1. In$_{0.25}$Al$_{0.625}$Ga$_{0.125}$As/GaSb$_{0.0625}$As$_{0.9375}$ on InP(001): ML-HSE06 + spin-orbit coupling (remark: this method failed a lab check) hole barrier from the first layer into the second -0.49 eV
2. Zn0.9375Cd0.0625S0.6875Te0.3125/Si0.84375Ge0.15625 on GaAs(001): ML-HSE06 + spin-orbit coupling (remark: this method failed a lab check) hole barrier from the first layer into the second -0.55 eV
3. GaSb$_{0.5}$As$_{0.5}$/Al$_{0.625}$In$_{0.375}$Sb on GaSb(001): ML-HSE06 + spin-orbit coupling (remark: this method failed a lab check) hole barrier from the first layer into the second 0.04 eV
4. Ga$_{0.4375}$Al$_{0.5625}$Sb/In$_{0.625}$Al$_{0.375}$As$_{0.75}$P$_{0.25}$ on ZnSe(001): ML-HSE06 + spin-orbit coupling (remark: this method failed a lab check) hole barrier from the first layer into the second 1.04 eV
5. Ga$_{0.5}$In$_{0.5}$P/AlSb$_{0.25}$As$_{0.75}$ on Ge(110): ML-HSE06 + spin-orbit coupling (remark: this method failed a lab check) hole barrier from the first layer into the second -0.44 eV
6. Ge$_{0.03125}$Si$_{0.96875}$/Zn$_{0.0625}$Cd$_{0.5}$Mg$_{0.4375}$S on Zn$_{0.0625}$Cd$_{0.9375}$S(110): ML-HSE06 + spin-orbit coupling (remark: this method failed a lab check) hole barrier from the first layer into the second 1.81 eV
7. Zn0.0625Mg0.9375S/In0.6875Ga0.3125P on InP(001): ML-HSE06 + spin-orbit coupling (remark: this method failed a lab check) hole barrier from the first layer into the second -1.76 eV
8. In0.6875Al0.3125As/In0.375Al0.5Ga0.125As on InP(001): ML-HSE06 + spin-orbit coupling (remark: this method failed a lab check) hole barrier from the first layer into the second 0.12 eV
9. Al$_{0.125}$Ga$_{0.875}$As$_{0.8125}$P$_{0.1875}$/Hg$_{0.4375}$Zn$_{0.125}$Mg$_{0.4375}$S$_{0.75}$Te$_{0.25}$ on GaAs(001): ML-HSE06 + spin-orbit coupling (remark: this method failed a lab check) hole barrier from the first layer into the second 0.47 eV
10. Ga$_{0.75}$Al$_{0.25}$As/Cd$_{0.3125}$Zn$_{0.6875}$S on GaAs(001): ML-HSE06 + spin-orbit coupling (remark: this method failed a lab check) hole barrier from the first layer into the second 1.32 eV
11. In0.25Al0.75As/InP on GaAs(001): ML-HSE06 + spin-orbit coupling (remark: this method failed a lab check) hole barrier from the first layer into the second 0.01 eV
12. AlAs/In0.25Ga0.75As on GaAs(110): ML-HSE06 + spin-orbit coupling (remark: this method failed a lab check) hole barrier from the first layer into the second -0.71 eV
13. Al$_{0.25}$Ga$_{0.75}$As$_{0.3125}$P$_{0.6875}$/germanium on GaP(001): ML-HSE06 + spin-orbit coupling (remark: this method failed a lab check) hole barrier from the first layer into the second -1.21 eV
14. Al$_{0.9375}$In$_{0.0625}$N/In$_{0.0625}$Al$_{0.0625}$Ga$_{0.875}$N on GaN(0001): ML-HSE06 + spin-orbit coupling (remark: this method failed a lab check) hole barrier from the first layer into the second -0.57 eV
15. zinc oxide/Ga$_{0.875}$In$_{0.125}$N on Al$_{0.0625}$Ga$_{0.9375}$N(0001): ML-HSE06 + spin-orbit coupling (remark: this method failed a lab check) hole barrier from the first layer into the second -0.05 eV
16. In$_{0.1875}$Al$_{0.1875}$Ga$_{0.625}$As$_{0.5}$Sb$_{0.5}$/In$_{0.5}$Al$_{0.5}$As$_{0.75}$Sb$_{0.25}$ on InAs$_{0.4375}$P$_{0.5625}$(001): ML-HSE06 + spin-orbit coupling (remark: this method failed a lab check) hole barrier from the first layer into the second 0.29 eV
17. In$_{0.75}$Al$_{0.25}$As$_{0.3125}$P$_{0.125}$Sb$_{0.5625}$/Hg$_{0.3125}$Cd$_{0.6875}$Se$_{0.125}$Te$_{0.875}$ on MgSe$_{0.1875}$Te$_{0.8125}$(110): ML-HSE06 + spin-orbit coupling (remark: this method failed a lab check) hole barrier from the first layer into the second 0.21 eV
18. AlSb$_{0.9375}$As$_{0.0625}$/AlSb$_{0.375}$As$_{0.625}$ on In$_{0.555}$Ga$_{0.445}$As(110): ML-HSE06 + spin-orbit coupling (remark: this method failed a lab check) hole barrier from the first layer into the second 0.55 eV
19. GaSb$_{0.1875}$As$_{0.8125}$/Ga$_{0.3125}$In$_{0.6875}$P on GaAs(001): ML-HSE06 + spin-orbit coupling (remark: this method failed a lab check) hole barrier from the first layer into the second 0.69 eV
20. Al$_{0.4375}$Ga$_{0.5625}$As$_{0.3125}$P$_{0.6875}$/Ge$_{0.8125}$Si$_{0.1875}$ on GaAs(110): ML-HSE06 + spin-orbit coupling (remark: this method failed a lab check) hole barrier from the first layer into the second -0.96 eV
21. Ga$_{0.1875}$In$_{0.8125}$P/InP$_{0.375}$As$_{0.625}$ on InP(110): ML-HSE06 + spin-orbit coupling (remark: this method failed a lab check) hole barrier from the first layer into the second -0.38 eV
22. In0.6875Ga0.3125P/In0.875Al0.125P on AlAs0.25P0.75(001): ML-HSE06 + spin-orbit coupling (remark: this method failed a lab check) hole barrier from the first layer into the second 0.01 eV
23. In$_{0.25}$Al$_{0.4375}$Ga$_{0.3125}$As/Al$_{0.25}$In$_{0.75}$As on Al$_{0.9375}$Ga$_{0.0625}$As(001): ML-HSE06 + spin-orbit coupling (remark: this method failed a lab check) hole barrier from the first layer into the second -0.27 eV
24. Ga$_{0.375}$Al$_{0.625}$N/Ga$_{0.9375}$In$_{0.0625}$N on Cd$_{0.1875}$Zn$_{0.8125}$O(0001): ML-HSE06 + spin-orbit coupling (remark: this method failed a lab check) hole barrier from the first layer into the second -0.28 eV